Surrogate-model predictions

{"compound": "4H-SiC", "system": "C-on-Si substitution as a nearest neighbour of interstitial Co", "method": "surrogate HSE06", "defect-pair binding energy for C_Si(0) + Co_i(-1) → C_Si–Co_i(-1) [eV]": 1.44}
{"compound": "diamond", "system": "F at a site normally held by C with one P atom in place of a host C atom as its nearest neighbour", "method": "surrogate HSE06", "binding energy for all-neutral constituents [eV]": 4.84}
{"compound": "wurtzite AlN", "space_group": "P63mc", "system": "interstitial Cr in the first coordination shell of one As atom in place of a host Al atom", "method": "ML-estimated HSE06", "binding energy (positive if they attract) (Fermi level at the valence band's top) [eV]": -2.45}
{"compound": "monoclinic HfO2", "system": "Be_Hf-Re_Hf complex", "method": "surrogate HSE06", "binding energy associated with Be_Hf(0) + Re_Hf(+3) → Be_Hf–Re_Hf(+3) [eV]": 0.58}
{"compound": "2H-WS2", "space_group": "P63/mmc", "system": "Se substituting for S and a vacant W site on neighbouring sites", "method": "ML-estimated HSE06", "remark": "shallow levels aren't counted", "transition level above valence band (-2/-3) [eV]": 1.48}
{"compound": "ZrO2", "space_group": "P21/c", "system": "Re on Zr moving with a neighbouring V_Zr carrying total charge -1, monoclinic", "method": "ML-r2SCAN", "migration energy [eV]": 3.46}
{"compound": "hexagonal La2O3", "system": "Hf on La's site next to interstitial Li", "method": "ML-predicted HSE06", "Fermi-level-dependent binding energy at the conduction band's bottom [eV]": 0.28}
{"compound": "c-In2O3", "system": "Be on In's site next to Mg on In's site", "method": "ML-HSE06", "binding energy (Fermi level at the host's own trapped hole's level) [eV]": 0.83}
{"compound": "α-Al2O3", "system": "Cu interstitial beside C on the O site", "method": "ML-estimated HSE06", "remark": "shallow levels aren't counted", "ε(0/-1) above the valence band maximum [eV]": 4.66}
{"compound": "HfZrO4", "system": "N_i with charge +1, ordered ferroelectric", "method": "ML-predicted r2SCAN", "hopping barrier for long-range diffusion [eV]": 1.31}
{"compound": "rutile TiO2", "space_group": "P42/mnm", "system": "Sc on the Ti sublattice with one Li atom in place of a host Ti atom as its nearest neighbour", "method": "surrogate HSE06", "binding energy of the pair in charge state -4 [eV]": -0.25}
{"compound": "diamond cubic Si", "space_group": "Fd-3m", "system": "Mg on Si's site next to P on Si's site", "method": "estimated HSE06", "pair binding energy for a Fermi level at the conduction band's bottom [eV]": 1.49}
{"compound": "diamond-cubic Ge", "system": "complex of substitutional Fe on the Ge site and Te on the Ge sublattice at nearest-neighbour separation", "method": "ML-predicted HSE06", "energy gain upon Fe_Ge(0) + Te_Ge(+2) → Fe_Ge–Te_Ge(+2) [eV]": 0.36}
{"compound": "InGaZnO4", "space_group": "P2/m", "system": "Br in place of one O atom next to substitutional Cd on the In sublattice, an ordered alloy", "method": "ML-estimated HSE06", "remark": "shallow levels aren't counted", "location of ε(+2/+1) above the valence band edge [eV]": 0.49}
{"compound": "alpha-quartz SiO2", "space_group": "P3221", "system": "1NN complex of one Sb atom in place of a host Si atom with the O vacancy", "method": "ML-estimated HSE06", "binding energy (positive if they attract) (between neutral defects) [eV]": 2.5}
{"compound": "zinc-blende ZnTe", "system": "substitutional F on the Te site directly beside one P atom in place of a host Te atom", "method": "surrogate HSE06", "remark": "shallow levels aren't counted", "transition level above valence band (0/-2) [eV]": 1.81}